Surrogate-model predictions

ML-estimated HSE06 predicts that the nearest-neighbour pair of the V_O defect and one Zn atom in place of a host Si atom in α-quartz SiO2 has a binding energy of the pair in charge state +2 of 2.53 eV.
estimated HSE06 gives the Na_Zr-Be_i pair in monoclinic ZrO2 in P21/c (remark: shallow levels aren't counted) a +2/+1 level, VBM-referenced of 0.27 eV.
ML-estimated HSE06 predicts that the 1NN complex of one P atom in place of a host B atom with Se at a site normally held by As in zinc-blende BAs (remark: shallow levels aren't counted) has a thermodynamic charge transition level (+1/0) from the valence band of 1.68 eV.
surrogate HSE06 predicts that Cd on Mg's site next to interstitial Li in MgO in Fm-3m (remark: shallow levels aren't counted) has a (0/-1) level measured from the valence band maximum of 6.38 eV.
ML-HSE06 predicts that the nearest-neighbour pair of a single O atom replacing C and a single Na interstitial in 4H-SiC in P63mc (remark: shallow levels aren't counted) has a location of ε(+3/+2) above the valence band edge of 1.14 eV.
surrogate HSE06 predicts that vacancy-mediated zirconium diffusion in ZnTe in F-43m (zinc-blende, on Zn's site, paired with a vacancy of Zn, charge 0) has a rate-limiting migration barrier of 1.5 eV.
ML-estimated r2SCAN predicts that diffusing Re interstitials in charge state +1 in InP in F-43m (zinc-blende) has a rate-limiting migration barrier of 1.11 eV.
ML-r2SCAN predicts that Si_int with charge -2 in θ-Al2O3 has a migration barrier of 0.95 eV.
ML-predicted r2SCAN gives Ag_C with a neighbouring V_C, q = 0 in C (diamond-cubic) a migration enthalpy of 8.14 eV.
surrogate HSE06 gives the Ba_Si substitutional defect immediately neighbouring the Ag_Si substitutional defect in silicon a complex binding energy, Ag_Si(0) + Ba_Si(0) → Ag_Si–Ba_Si(0) of 2.31 eV.
ML-estimated HSE06 predicts that the 1NN complex of B substituting for Hf with C at a site normally held by O in monoclinic HfO2 has a charge-neutral pair binding energy of 4.86 eV.
ML-predicted HSE06 predicts that a nearest-neighbor pair of Sb in place of one La atom and Mg at a La site in rhombohedral LaAlO3 (remark: shallow levels aren't counted) has a thermodynamic +2/+1 level above the valence band of 0.24 eV.